Estimates, from a fitted model

Columns: ML-estimated band gap energy [eV]; ML-estimated volume per atom [Å³ per atom]; ML-estimated bulk modulus [GPa]; ML-estimated Debye temperature Θ_D [K]; ML-estimated melting point [kelvins]
La0.98Ce0.02P3O9: 7.99 13.75 67 410 1210
Bi2BaS4: 1.32 27.3 31.0 190 1181
RbGeSb: 0.66 33.9 27.5 190 848
Ag0.2Rb0.8Zn2BBr2O3: 5.12 22.6 27.0 200 1036
K0.6Cs0.4CdBr3 [Pnma]: 3.91 32.2 16.7 140 714
MgAg2GeSe4: 1.85 25.2 48.6 190 1070
NiC2(ON)2: 3.43 11.90 37.9 380 868
MoK3IO4: 4.05 22.5 23.1 210 1023
Tl2GeAs2Se6: 1.32 27.4 22.9 150 643
Hg3K2Te4: 1.48 34.1 21.0 120 855
Y0.1In0.9N: 1.39 15.43 129 380 1680
Al0.77In0.23P0.84Sb0.16: 1.87 22.7 77 390 1628
Li2GeHgSe4: 1.72 24.2 39.0 200 967
RbBi3O5: 2.71 19.03 31.1 190 1066
KNd2Nb0.4Ta0.6O6: 4.16 15.08 99 370 2093
Cu1.94Ag0.06ZrTe3: 0.44 24.6 44.2 190 1263
Ag0.6Cs0.4GaO2: 2.89 16.13 82 280 1414
SnCdEuSe4: 1.93 28.6 35.2 180 1160
Ba4CdTe5: 2.38 38.6 32.8 160 1573
Ca5As3: 1.15 26.7 47.9 310 1804
RbSnS2: 1.77 27.0 34.0 210 974
BeMn3Te4 [P-43m, #215]: 1.94 27.8 39.3 180 1241
BaB2H4O6: 6.61 9.91 38.8 350 828
Cu2PS3: 2.33 18.06 67 310 1020
MnTlH4Cl3O2: 4.26 16.57 19.4 200 539
V2ScYO7: 1.25 11.29 176 540 2015
Ru0.2As0.8F3: 2.85 15.42 12.7 200 431
LiLaGeS4: 3.18 22.4 42.2 280 1304
ZnO0.8S0.2: 2.90 13.46 119 390 1936
BaClO: 3.85 24.4 35.0 200 1101
La0.02In0.98P: 1.37 25.5 67 300 1283
BaMgAs0.92P0.08F: 1.83 23.1 51 310 1545